Surrogate-model predictions

{"formula": "bixbyite In2O3", "case": "Li interstitial beside Sn replacing an In atom", "xc": "ML-estimated HSE06", "energy gain upon Sn_In(+1) + Li_i(+1) → Sn_In–Li_i(+2) [eV]": -0.35}
{"formula": "baddeleyite (ZrO2)", "case": "complex of substitutional tin on the zirconium sublattice and an extra, interstitial hydrogen atom", "xc": "surrogate HSE06", "binding energy (positive if they attract) (Sn_Zr(0) + H_i(+1) → Sn_Zr–H_i(+1)) [eV]": 0.15}
{"formula": "wurtzite GaN", "case": "iron replacing a gallium atom paired with zirconium replacing a gallium atom", "xc": "surrogate HSE06", "defect-pair binding energy for Fe_Ga(0) + Zr_Ga(+1) → Fe_Ga–Zr_Ga(+1) [eV]": 0.09}
{"formula": "β-Si3N4", "case": "Ca on Si's site next to Lu on Si's site", "xc": "surrogate HSE06", "fixed-charge binding energy for Ca_Si(0) + Lu_Si(-1) → Ca_Si–Lu_Si(-1) [eV]": 0.7}
{"formula": "HfSiO4", "sg": "I41/amd", "case": "nearest-neighbor pair of a Mg_Si substitution and a Ge_Si substitution", "xc": "ML-HSE06", "binding energy of the neutral pair [eV]": 0.19}
{"formula": "rhombohedral LaAlO3", "sg": "R-3c", "case": "single Ca atom replacing Al and Ag substituting for Al on neighbouring sites", "xc": "ML-HSE06", "binding energy (positive if they attract) (Fermi level at mid-gap) [eV]": -0.24}
{"formula": "4H-SiC", "case": "Pd_Si-Zn_Si pair", "xc": "ML-HSE06", "binding energy (positive if they attract) (Pd_Si(0) + Zn_Si(-1) → Pd_Si–Zn_Si(-1)) [eV]": 0.46}
{"formula": "corundum (Al2O3)", "case": "Zr_Al-Fe_i pair", "xc": "estimated HSE06", "reaction energy gain for Zr_Al(+1) + Fe_i(+1) → Zr_Al–Fe_i(+2) [eV]": -0.17}
{"formula": "polar orthorhombic HfO2", "sg": "Pca21", "case": "nearest-neighbor pair of a N_O substitution and Li in place of one Hf atom", "xc": "ML-HSE06", "binding energy with the Fermi level at the conduction band's bottom [eV]": -0.81}
{"formula": "germanium", "case": "first-neighbour pair formed by an interstitial O atom and Bi on the Ge sublattice", "xc": "ML-predicted HSE06", "energy gain upon Bi_Ge(+1) + O_i(0) → Bi_Ge–O_i(+1) [eV]": 0.01}
{"formula": "wurtzite AlN", "case": "tin in place of one aluminum atom paired with interstitial cobalt", "xc": "surrogate HSE06", "binding energy for all-neutral constituents [eV]": 1.58}
{"formula": "cuprite (Cu2O)", "case": "nearest-neighbour pair of a single Cu vacancy and F at an interstitial site", "xc": "ML-predicted HSE06", "charge-neutral pair binding energy [eV]": 1.94}
{"formula": "2H-MoS2", "case": "Nb_Mo-Y_Mo complex", "xc": "ML-predicted HSE06", "fixed-charge binding energy for Nb_Mo(-1) + Y_Mo(-1) → Nb_Mo–Y_Mo(-2) [eV]": -0.49}
{"formula": "zinc-blende InP", "case": "B_In-Mn_i complex", "xc": "estimated HSE06", "pair binding energy (B_In(0) + Mn_i(+2) → B_In–Mn_i(+2)) [eV]": 0.39}
{"formula": "cubic ZnSe", "case": "Ge on the Zn sublattice with an interstitial C atom as its nearest neighbour", "xc": "estimated HSE06", "charge-conserving binding energy for Ge_Zn(+2) + C_i(0) → Ge_Zn–C_i(+2) [eV]": 0.49}
{"formula": "silicon", "case": "K on the Si sublattice in the first coordination shell of substitutional Se on the Si site", "xc": "surrogate HSE06", "binding energy evaluated at mid-gap [eV]": 2.45}
{"formula": "α-quartz SiO2", "case": "interstitial Na atom directly beside substitutional Ag on the Si site", "xc": "surrogate HSE06", "binding energy (positive if they attract) (Ag_Si(-3) + Na_i(+1) → Ag_Si–Na_i(-2)) [eV]": 3.15}
{"formula": "anatase TiO2", "sg": "I41/amd", "case": "Zr in place of one Ti atom beside Te on the O site", "xc": "estimated HSE06", "binding energy (positive if they attract) (Te_O(0) + Zr_Ti(0) → Te_O–Zr_Ti(0)) [eV]": -0.11}
{"formula": "wurtzite BeO", "sg": "P63mc", "case": "substitutional S on the O site as a nearest neighbour of substitutional P on the Be site", "xc": "ML-estimated HSE06", "complex binding energy, P_Be(-3) + S_O(-2) → P_Be–S_O(-5) [eV]": 0.74}
{"formula": "zinc-blende GaAs", "case": "Br on As's site next to Y on Ga's site", "xc": "estimated HSE06", "binding energy of the +2 complex [eV]": 0.3}
{"formula": "SiGe, ordered as zinc blende (the real alloy is random)", "case": "extra, interstitial sodium atom beside oxygen on the silicon site", "xc": "ML-predicted HSE06", "neutral complex dissociation energy [eV]": 1.28}
{"formula": "wurtzite ZnO", "case": "extra K atom between lattice sites and a single Cl atom replacing O on neighbouring sites", "xc": "ML-predicted HSE06", "binding energy, neutral complex from neutral partners [eV]": -0.46}
{"formula": "MgO", "sg": "Fm-3m", "case": "one La atom in place of a host Mg atom in the first coordination shell of Te substituting for O", "xc": "ML-predicted HSE06", "energy lowering upon pairing, La_Mg(+1) + Te_O(+4) → La_Mg–Te_O(+5) [eV]": -1.12}
{"formula": "zinc-blende BAs", "case": "first-neighbour pair formed by a single O interstitial and Ta at a site normally held by B", "xc": "estimated HSE06", "reaction energy gain for Ta_B(0) + O_i(0) → Ta_B–O_i(0) [eV]": 0.58}